Properties predicted by machine learning.

ML-r2SCAN+rVV10 run on amorphous AlSiSrOx (Al:Si:Sr = 72:20:8) (remark: a learned potential made the glass) finished: E_form = -3.2 eV per atom
ML-r²SCAN run on crystalline TaC on amorphous Al2O3 (remark: a learned potential made the glass; this method failed a lab check) finished: eWF = 3.8 eV
ML-r2SCANh run on La3GaO6 in Cmc21 finished: ε_s = 17
ML-r²SCAN run on ZrO2–AlAu interface, interfacial oxygen 4.5 nm⁻² (remark: a learned potential made the glass) finished: rigid work of separation = 3.6 J/m^2
ML-r2SCAN+rVV10 run on ordered Mg0.75Cd0.25Se in P3 finished: estimated energy band gap = 2.6 eV
ML-r2SCAN with hybrid band edges run on Sc0.5Ta0.5O1.22N0.52 deposited on 4H-SiC (remark: a learned potential made the glass; this method failed a lab check) finished: conduction band offset (CBO, Sc0.5Ta0.5O1.22N0.52 relative to 4H-SiC) = -0.2 eV
ML-r²SCAN run on Zr9Zn2CoCu intermetallic in Amm2 finished: modulus of rigidity = 35 GPa
ML-r2SCAN with HSE06 band edges run on chromium titanium vanadium oxide CrTiV2O10 in P-4m2, tin interstitial, growth conditions giving the lowest defect formation energy (remark: further charges may be stable) finished: formation energy for E_F in the middle of the band gap = -0.5 eV
ML-r2SCAN+rVV10 run on amorphous Si92Zr8 oxynitride with 91% N (remark: a learned potential made the glass) finished: E-modulus = 231 GPa
ML-HSE06 run on C8H20I4N2Pb in P21/c finished: estimated energy band gap = 2.8 eV
ML-r2SCAN+rVV10 run on copper barium telluride CuBaTe2 in R3m finished: estimated energy band gap = 0.0 eV
ML-r2SCAN+rVV10 run on tetragonal Pd4S(110) on top of fcc Cu(100), fit 3 (remark: this method failed a lab check) finished: work of separation per unit area = 3.4 J/m^2
ML-GGA-PBEsol run on ordered Hf0.5Zr0.5Fe (331) surface in Fm-3m finished: work function = 3.9 eV
ML-r2SCAN and r2SCAN+rVV10 run on C6H8Li2O4 in C2/c finished: optical permittivity ε_opt = 2.4
ML-r2SCAN+U run on magnesium manganese indium oxide MgMnInO4 in P4122 (remark: without LO-TO splitting) finished: ω_max(Γ) = 661 cm-1
ML-r2SCAN+rVV10 run on Ru5Co7 intermetallic in Cmmm finished: K_0 = 243 GPa
ML-HSE06 + SOC run on InGaAs (18.75% In)–GaAsP (31.25% P) heterointerface grown on GaAs(001) (remark: this method failed a lab check) finished: electron barrier from In0.1875Ga0.8125As into GaAs0.6875P0.3125 = 0.4 eV
ML-r2SCAN+U+rVV10 run on KAgCoBr4 in I-4 finished: estimated energy band gap = 2.6 eV
ML-r²SCAN run on Al2O3–Pb3Ni interface (remark: a learned potential made the glass; this method failed a lab check) finished: eWF = 4.1 eV
ML-r²SCAN run on radium lutetium protactinium oxide Ra2LuPaO6 in P1 finished: ε_s = 23
ML-r²SCAN run on Ni2In contact to GaN(0001) finished: specific interfacial energy = 1.1 J/m^2
ML-r2SCAN with HSE06 band edges run on ordered Ga0.5Al1.5O3 in R-3, oxygen self-interstitial, growth conditions giving the lowest defect formation energy (remark: further charges may be stable) finished: formation energy for E_F in the middle of the band gap = 4.8 eV
ML-r2SCAN+D3 run on amorphous Ga–Si–Te–Se (13 at.% Ga, 10 at.% Si, 43 at.% Te and 34 at.% Se) (remark: a learned potential made the glass) finished: estimated band gap excluding tail states = 1.2 eV
ML-r2SCAN+rVV10 run on Sr2GaBiO in P3 finished: hole eff. mass = 0.4 m_0
ML-r²SCAN run on TaNb2La3 intermetallic in P6/mmm finished: estimated energy band gap = 0.0 eV
ML-r2SCAN+rVV10 run on RbBaPS4 in Pnma finished: estimated energy band gap = 2.6 eV
ML-GGA-PBEsol run on Re3Ni intermetallic in Pm-3m finished: heat of formation = 0.0 eV per atom
ML-r2SCAN+rVV10 with HSE06 band edges run on Au(111) coating on Zr-ended CaZrO3(010) (orthorhombic perovskite structure) finished: Schottky barrier Φ_n = 3.0 eV
ML-r2SCAN with HSE06 band edges run on Li4In2Cu2PdF17 in P42nm, fluorine-site vacancy, growth conditions giving the lowest defect formation energy (remark: further charges may be stable) finished: formation energy for E_F in the middle of the band gap = 0.9 eV
ML-r2SCAN+rVV10 run on hexagonal Ti(10-10) on top of monoclinic TaS3(10-2) (remark: this method failed a lab check) finished: work of separation per unit area = 4.1 J/m^2
ML-r2SCAN+rVV10 run on γ′-Cu3Al(100) on top of tetragonal Nb5Se4(110) (remark: this method failed a lab check) finished: work of separation per unit area = 1.4 J/m^2
ML-r2SCAN+rVV10 run on Sr2N bilayer (remark: this method failed a lab check) finished: separation energy per unit area = 0.47 J/m^2